Learned estimates of DFT results for real and hypothetical materials (not calculations).

ML-DFT-r2SCAN run on ScTaRh₂ (P4/mmm, #123) finished: specific heat at constant volume at 298 K = 0.219 kJ/(kg K)
ML-DFT-r2SCAN run on Cu₂GeO₄ (I4₁/a, #88) finished: specific heat at constant volume at 298 K = 0.499 kJ/(kg K)